# Surrogate-model predictions for known or invented materials (not simulated directly)

Within ML-r2SCAN+rVV10 and r2SCAN, triclinic rubidium gallium tetrachloride (RbGaCl4) (P1, triclinic) is found to have a strongest infrared line's intensity of 125 km/mol. Within ML-r2SCAN meta-GGA, NdB3N4 (P-62c) is found to have a strongest infrared line's intensity of 3879 km/mol.